Estimated by a model fitted to DFT

Calculations on the first-neighbour pair formed by the Sn-on-Si substitution and Sc substituting for Si in silicon with estimated HSE06 (remark: shallow levels aren't counted) yield a 0/-1 level relative to the VBM of 0.48 eV.

Calculations on a nearest-neighbor pair of In replacing a Sn atom and In at a Sn site in rutile SnO2 with surrogate HSE06 yield an energy gain upon In_Sn(-1) + In_Sn(0) → In_Sn–In_Sn(-1) of 0.34 eV.

Calculations on the Al_Ga-Sn_Ga pair in cubic GaAs with ML-predicted HSE06 yield a binding energy (positive if they attract) (Fermi level at the conduction band's bottom) of -0.01 eV.

With surrogate r2SCAN, we obtain for migration of interstitial Y in GeO2 in P42/mnm (rutile, charge +3) a migration energy of 0.86 eV.

Calculations on Mn at an interstitial site paired with Mg on the Si sublattice at nearest-neighbour distance in β-Si3N4 with surrogate HSE06 (remark: shallow levels aren't counted) yield a E(+1/0) − E_VBM of 1.05 eV.

With surrogate r2SCAN, we obtain for vacancy-mediated Se_O (V_O partner) with charge +2 in Y2O3 (bixbyite) a migration enthalpy of 2.11 eV.

With ML-estimated HSE06, we obtain for iron at a zirconium site paired with a N_i interstitial in m-ZrO2 a binding energy (positive if they attract) (Fe_Zr(-2) + N_i(-2) → Fe_Zr–N_i(-4)) of -0.56 eV.

With ML-predicted HSE06, we obtain for the B_Si-Bi_Ge pair in zinc-blende SiGe in F-43m (an ordered alloy) a binding energy of the neutral pair of 1.66 eV.